Machine-learning estimates for real and hypothetical materials (not calculations):

Compound; Space group; Functional; Splitting of the top two valence bands [eV]
triclinic TiZrBi2O7; P1; ML-DFT (r2SCAN); 0.168